Machine-learning estimates for known or invented materials (not simulated directly):

formula & symmetry & system & method & result \\
\hline
Ca3Ga4 & P1 & (11-1) surface & an ML model of the study of adsorption in HSE06 (starting from r²SCAN's structures) & adsorption energy E_ads of O at the HSE06 level -1.90 eV \\
ZrCr3(01-18) surface & R-3m & - & ML-RPBE & RPBE adsorption energy of H -0.86 eV \\
CdGa4Sb4Te(11-20) surface & R3m & - & ML-RPBE & RPBE adsorption energy of S 0.00 eV \\
La3AlTe6 & Pnnm & (010) surface & an ML model of the study of adsorption in HSE06+D4 (starting from r²SCAN's structures) & adsorption energy E_ads of OH calculated using HSE06 with the D4 dispersion correction -1.10 eV \\